Machine-learning estimates, not calculations

{"compound": "Fm-3m Ir(100) on I-42d AgGaS2(110)", "method": "ML-r²SCAN+rVV10", "remark": "this method failed a lab check: work of separation", "work per unit area to separate the interface into two free surfaces [J/m²]": 2.6}
{"compound": "AuSn (10-11) (P63/mmc)/Li2CeN2 (0001) (P-3m1) interface", "method": "ML-r²SCAN+rVV10", "remark": "this method failed a lab check: work of separation", "work per unit area to separate the interface into two free surfaces [J/m²]": 1}
{"compound": "Fm-3m PbS(100) on R3m MoS2(0001)", "method": "ML-r²SCAN+rVV10", "work per unit area to separate the interface into two free surfaces [J/m²]": 0.4}
{"compound": "I-4 Cu2ZnGeTe4(001) on I4/m Ba2CaWO6(001)", "method": "ML-r²SCAN+rVV10", "work per unit area to separate the interface into two free surfaces [J/m²]": 1.1}
{"compound": "Pm-3m TiRu(111) on Fm-3m TbTe(100)", "method": "ML-r²SCAN+rVV10", "work per unit area to separate the interface into two free surfaces [J/m²]": 2.3}
{"compound": "RhSi (110) (P213)/ThN (110) (Fm-3m) interface", "method": "ML-r²SCAN+rVV10", "work per unit area to separate the interface into two free surfaces [J/m²]": 2.5}
{"compound": "Co (111) (Fm-3m)/Rb2TeCl6 (111) (Fm-3m) interface", "method": "ML-r²SCAN+rVV10", "remark": "this method failed a lab check: work of separation", "work per unit area to separate the interface into two free surfaces [J/m²]": 0.8}
{"compound": "Cr3C2 (100) (Pnma)/CsPbCl3 (100) (Pm-3m) interface", "method": "ML-r²SCAN+rVV10", "remark": "this method failed a lab check: work of separation", "work per unit area to separate the interface into two free surfaces [J/m²]": 1.8}
{"compound": "Sc2C (0001) (P-3m1)/HfTe2 (0001) (P-3m1) interface", "method": "ML-r²SCAN+rVV10", "work per unit area to separate the interface into two free surfaces [J/m²]": 1.8}
{"compound": "Cu2GeTe3 (010) (Imm2)/TiSi (110) (Pnma) interface", "method": "ML-r²SCAN+rVV10", "work per unit area to separate the interface into two free surfaces [J/m²]": 1.3}
{"compound": "Pa-3 PdAs2(110) on Im-3m Fe(110)", "method": "ML-r²SCAN+rVV10", "work per unit area to separate the interface into two free surfaces [J/m²]": 2.8}
{"compound": "CuMnAs (001) (P4/nmm)/Pt (111) (Fm-3m) interface", "method": "ML-r²SCAN+rVV10", "work per unit area to separate the interface into two free surfaces [J/m²]": 4.3}